Estimated by a model fitted to DFT

## D88 pentatitanium trisilicide (101̄0)/α-Th(100)
ML-predicted r2SCAN+rVV10 results
ideal work of separation (W_sep): 2.8 J/m2

## tetragonal FeNi(001)/cubic calcium(111)
ML-predicted r2SCAN+rVV10 results
ideal work of separation (W_sep): 2.3 J/m2

## L12 trinickel silicide (100)/cubic MgPd(110)
ML-predicted r2SCAN+rVV10 results
ideal work of separation (W_sep): 3.4 J/m2

## P-4m2 InGaP2(112) [zincblende (110)] on R-3m KDyS2(10-14)
ML-predicted r2SCAN+rVV10 results
ideal work of separation (W_sep): 0.6 J/m2

## perovskite NdRhO₃(100)/sulvanite-type copper vanadium selenide (110)
ML-predicted r2SCAN+rVV10 results
ideal work of separation (W_sep): 1.3 J/m2

## L21 Co₂FeGa(111)/trigonal praseodymium(III) oxide (0001)
ML-predicted r2SCAN+rVV10 results
remark: this method failed a lab check: work of separation
ideal work of separation (W_sep): 2.2 J/m2

## cubic iridium(100)/face-centered cubic nickel(100)
ML-predicted r2SCAN+rVV10 results
ideal work of separation (W_sep): 5.4 J/m2

## cubic niobium carbide (100)/pyrite-type copper disulfide (100)
ML-predicted r2SCAN+rVV10 results
ideal work of separation (W_sep): 1.2 J/m2

## magnesium tungstate (1̄11) (wolframite type)–AgMg(110) interface
ML-predicted r2SCAN+rVV10 results
remark: this method failed a lab check: a work of adhesion's change between two substrates
separation work: 0.9 J/m2

## Cmce Ga(001) on Pm-3m RuAl(100)
ML-predicted r2SCAN+rVV10 results
ideal work of separation (W_sep): 5.3 J/m2

## orthorhombic calcium bromide (110)/rhombohedral boron subarsenide (011̄2)
ML-predicted r2SCAN+rVV10 results
ideal work of separation (W_sep): 0.7 J/m2

## orthorhombic Y₄C₅(100)/rhombohedral Ba₂BiSbO₆(101̄1)
ML-predicted r2SCAN+rVV10 results
remark: this method failed a lab check: work of separation
ideal work of separation (W_sep): 1.6 J/m2

## orthorhombic Zr₂Se(100)/cubic NiMnSb(111)
ML-predicted r2SCAN+rVV10 results
ideal work of separation (W_sep): 2.1 J/m2

## pyroxene-type BiGaO₃(001)/hexagonal potassium phosphide (101̄0)
ML-predicted r2SCAN+rVV10 results
ideal work of separation (W_sep): 0.7 J/m2

## orthorhombic Ti₃B₄(001)/hexagonal Ta₃AlC₂(0001)
ML-predicted r2SCAN+rVV10 results
ideal work of separation (W_sep): 3.8 J/m2

## tetragonal molybdenum disilicide (001)/monoclinic tantalum ditelluride (201̄)
ML-predicted r2SCAN+rVV10 results
ideal work of separation (W_sep): 0.9 J/m2

## cubic yttrium antimonide (100)/α-W(100)
ML-predicted r2SCAN+rVV10 results
ideal work of separation (W_sep): 3.6 J/m2

## cubic aluminum phosphide (111)B/hexagonal Sr₃GaN₃(0001)
ML-predicted r2SCAN+rVV10 results
ideal work of separation (W_sep): 1.4 J/m2

## orthorhombic strontium pyroniobate (010)/orthorhombic strontium hydride (100)
ML-predicted r2SCAN+rVV10 results
ideal work of separation (W_sep): 0.8 J/m2

## D03 LaMg₃(110)/hexagonal niobium diselenide (0001)
ML-predicted r2SCAN+rVV10 results
ideal work of separation (W_sep): 1.9 J/m2

## hexagonal titanium diboride (0001)/cubic HoTl(110)
ML-predicted r2SCAN+rVV10 results
ideal work of separation (W_sep): 3.6 J/m2

## orthorhombic nickel germanide (011)/MAX-phase V₂GaC(0001)
ML-predicted r2SCAN+rVV10 results
ideal work of separation (W_sep): 3.8 J/m2

## cubic Mo₃Ga(111)/wurtzite copper(I) iodide (101̄0)
ML-predicted r2SCAN+rVV10 results
remark: this method failed a lab check: work of separation
ideal work of separation (W_sep): 2.1 J/m2

## cubic LaPb₃(100)/tetragonal ditantalum silicide (101)
ML-predicted r2SCAN+rVV10 results
ideal work of separation (W_sep): 2.2 J/m2